{"formula": "UBeCl₆", "sg": "#148", "xc": "ML-r2SCAN+U", "hole mass [m_e]": 20.4}
{"formula": "Mg3(BO3)2", "sg": "P3m1", "xc": "ML-r2SCAN+rVV10", "hole mass [m_e]": 3.8}
{"formula": "Mg2CdSeS2", "sg": "Cmc21", "xc": "ML-r2SCAN+rVV10", "hole mass [m_e]": 1.65}
{"formula": "FeSr₂AsO₆", "sg": "#225", "xc": "ML-r2SCAN+U", "hole mass [m_e]": 1.23}